Approximate values: calculated results with some random noise added.

Entry for a Ta atom occupying a W lattice site neighboring a Cl atom occupying a S lattice site in 2H-tungsten disulfide (P63/mmc): approximate hybrid DFT (HSE06) complex binding energy ((Cl_S-Ta_W)^{×} from Cl_S^{•} + Ta_W′, energy cost of separating the pair) = about 0.42 eV.
Our approximate HSE06 + SOC estimate of the conduction band offset (InAs relative to In0.6875Al0.3125As0.9375Sb0.0625) for In0.6875Al0.3125As0.9375Sb0.0625/InAs on InAs(110) is about -0.33 eV.
We report the approximate HSE06 + SOC valence band offset (InP relative to GaAs0.75Sb0.25) for InP/GaAs1−xSbx (x = 0.25) (substrate: InP(001)) as about -0.65 eV.
The approximate r²SCAN+rVV10 with HSE06 band edges functional places the conduction band offset (HfS2 relative to WSi2N4) for a bilayer with HfS2 on top of WSi2N4 at about -1.7 eV.
The short answer is that the approximate r²SCAN+rVV10 with HSE06 band edges valence band offset (AlGaAs2 relative to Ba3In2O6) for P-4m2 AlGaAs2(001) [zincblende (100)] on I4/mmm Ba3In2O6(001) is about 1.6 eV.
The approximate hybrid DFT (HSE06) functional places the metastable trap depth Ec − Et (+3/+2) for an Y atom occupying an Al lattice site neighboring a C atom occupying a N lattice site in wurtzite aluminum nitride (P63mc) at 5.02 eV.
Approximate r²SCAN (Ansatz, on VASP's structure) predicts the segregation energy relative to the bulk for the phosphorus dopant replacing silicon at site 1 of atomic plane 4 (coordinated by 4 Si) at the interface between silicon and amorphous Ti0.33Si0.67, sample 3 to be about -0.29 eV.
Density functional theory with approximate hybrid DFT (HSE06) puts the metastable trap depth Ec − Et (−1/−2) for the Li interstitial neighboring a Ga atom occupying a Si lattice site in alpha-quartz silica (P3221) (remark: Ga_Si–Li_i(-2) can rearrange into a lower defect; the host may rearrange around Ga_Si–Li_i(-2); some electrons of Ga_Si–Li_i(-2) may be the host's own; Ga_Si–Li_i can rearrange into a lower defect) at about 1.45 eV.
Approximate DFT (r2SCAN) puts the metastable trap level Et − Ev (+5/+4) for an In atom occupying a Hf lattice site neighboring a C atom occupying an O lattice site in baddeleyite-type hafnium oxide (remark: the host may rearrange around C_O–In_Hf(+5)) at 1.87 eV.
For I4/mmm Bi2O2Te(112) on P21/c Bi2O3(010), approximate r²SCAN+rVV10 with HSE06 band edges gives the conduction band offset (Bi2O2Te relative to Bi2O3) as -1.0 eV.
Turning to substitutional Pt neighboring substitutional B in diamond cubic silicon, the approximate DFT (r2SCAN) complex binding energy ((B_Si-Pt_Si)′ from B_Si′ + Pt_Si^{×}, energy cost of separating the pair) amounts to about 0.10 eV.
The trap level Et − Ev (0/−1) that approximate DFT (r2SCAN) assigns to Hf on Si's site next to Hf on Si's site in β-Si3N4 (P63/m) is about 3.01 eV.
The approximate hybrid DFT (HSE06) functional places the E_seg (relative to bulk InP) for Mn in place of Ga or In at the interface of In0.5Ga0.5As on InP(001) (1.43×10¹⁴ per cm²) at about -0.07 eV.
For a S atom occupying an O lattice site neighboring a P atom occupying a Si lattice site in alpha-quartz silica, the trap level Et − Ev (+2/+1) at the approximate DFT (r2SCAN) level of theory is -0.42 eV.
At the approximate DFT (r2SCAN) level, the lowest energy found at a separation of 4.24 Å relative to the nearest-neighbor pair (charge state -1) for a Sn atom occupying a Hf lattice site neighboring a N atom occupying an O lattice site in monoclinic hafnium oxide (P21/c) is about 0.19 eV.
Next is a bilayer with PtTeSe on top of PtSeTe (remark: this method failed a lab check: barrier for holes), where approximate r²SCAN+rVV10 with HSE06 band edges puts the valence band offset (PtSeTe relative to PtTeSe) at 0.1 eV.
Within the approximate hybrid DFT (HSE06) approximation, the valence band offset (Al0.25Ga0.75As relative to GaAs) for the interface of Al0.25Ga0.75As on GaAs(001) takes the value -0.1 eV.
